Throughout this document, values are a machine-learned model's estimates of what the named functional would produce, not calculations or measurements. Some random noise has been added.

Within the ML-HSE06 approximation, the total binding energy for the vacancy-dopant cluster SSi2V in Ge (remark: all defects neutral) takes the value 2.41 eV.
For the binding energy of the complex for neutral pair from neutral constituents (> 0 is attractive) for In on Si's site next to interstitial Cr in diamond cubic Si (Fd-3m), the ML-HSE06 value is 1.3 eV.
The table lists the ML-HSE06 binding energy E_b (energy released on pairing) for neutral defects for arsenic incorporated on the germanium sublattice next to hydrogen incorporated on the silicon sublattice (As_Ge–H_Si) in zinc-blende SiGe (long-range-ordered alloy) as 1.84 eV.
Property: stepwise interstitial binding energy; system: interstitial tungsten bound to a dopant-vacancy complex of composition Al3V in diamond cubic Si (Fd-3m, no. 227) (remark: all defects neutral); ML-HSE06 value: about 2.9 eV.
Checked the ML-HSE06 E$_b$ for neutral pair from neutral constituents (energy released on pairing) for the N-W pair ($\mathrm{N_{i}}$–$\mathrm{W_{i}}$) in Ge and got about 2.50 eV.
